A machine-learned model estimated all of the following values to approximate the stated functional; they are not calculations or measurements. Some random noise has been added.

The value we adopt for the estimated r2SCAN segregation energy (negative when the best interface site is more stable than a site inside the semiconductor) of an interstitial cobalt atom at the interface of Ru on SiGe(001) (remark: an idealized interface) is -2.6 eV.
For the work of separation of Pd(111) on BaO(001) (rock salt type) with 7.0 boron atoms per square nanometre where the two meet (remark: not checked against measurements), estimated r2SCAN yields 2.8 J m⁻².
As for a single carbon atom replacing Se and silicon at a site normally held by Se in adjacent positions in the ML MoSe2 lattice, the binding energy (drop in energy from two distant neutral defects to one neutral pair) with estimated HSE06 comes out at 0.6 eV.
The interfacial segregation energy obtained with estimated r2SCAN for antimony substituting for Si in the interfacial region of Mo2C/SiGe(001) (remark: an idealized interface) is -0.56 eV.
The estimated r2SCAN result for the separation energy per unit area (after relaxation, impurity kept on the side that minimizes the energy) of the Co(0001)-on-MgGa2O4(001) (spinel type) interface carrying titanium at a dose of 1.1e15 cm^-2 (remark: not checked against measurements) is 2.5 J m⁻².
If you need the complex binding energy (neutral pair from neutral constituents, energy released on pairing) for a defect pair of Au in an interstitial position and Zn-site Ca in monoclinic InGaZnO4 (P2/m, compositionally ordered alloy), estimated HSE06 gives -0.2 eV.
For Sb(0001) on HfO2(-111) (baddeleyite structure) with 11.5 atoms of chlorine per square nanometre between them (remark: not checked against measurements), the relaxed work of separation (cost per unit area of detaching the film, with the impurity on the more favourable face) expected from estimated r2SCAN is about 0.1 J m⁻².
The estimated HSE06 result for the binding energy (positive if they attract) (between neutral defects) of the complex formed by an interstitial Hf atom and a native B interstitial in zinc-blende boron nitride is about 0.30 eV.
For chromium at an interstitial site at the buried interface of In0.9P0.1O1.6-covered Si(001) (remark: an idealized interface; a learned potential made the glass), estimated r2SCAN gives the minimum segregation energy (interface minus semiconductor interior, at the most favourable site) as about 0.0 eV.
We report the estimated r2SCAN+rVV10 relaxed separation energy per unit area for the V(110)/PbF2(111) (fluorite type) stack with 5.5 atoms of sulfur per square nanometre between the layers (remark: this method failed a lab check: a work of adhesion's change between two substrates) as 1.2 J m⁻².
Q: What is the estimated HSE06 pairing energy for neutral pair from neutral constituents (positive if bound) for the vacancy-sodium pair (VSe–NaZn) in zincblende ZnSe (F-43m)? A: 3.1 eV.
Based on estimated r2SCAN, the dopant segregation energy (best interface site relative to the semiconductor interior, negative if the interface is preferred) for substitutional gallium at the interface of Ni3Ge on Si(111) (remark: an idealized interface) is estimated at -0.4 eV.
We consider silicon substituting for Se paired with a single zirconium adatom at nearest-neighbour distance in ML WSe2, for which the estimated HSE06 binding energy (energy released when two neutral defects form a neutral pair) is 1.7 eV.
Entry for interstitial aluminum at the interface that Ge(111) forms with TaSi2 (remark: an idealized interface): estimated r2SCAN segregation energy = -2.52 eV.
[estimated r2SCAN+rVV10] The relaxed work of separation for the Bi(0001)/PtSi(111) (MnP type) boundary decorated with aluminum at a coverage of 1.86 ML (remark: this method has passed no lab check, and failed one on pairs that react) is 1.2 J m⁻².
The estimated r2SCAN functional places the segregation energy (dopant energy at the best interface site minus that inside the semiconductor) for the B_Ge substitutional defect at an interface site in the Nb3Au2/Ge(111) stack (remark: an idealized interface) at -1.2 eV.
The entry for the (Mn_{i} + Li_{Ga}) complex in GaN records the estimated HSE06 pairing energy (neutral defects, positive if bound) as about 5.8 eV.
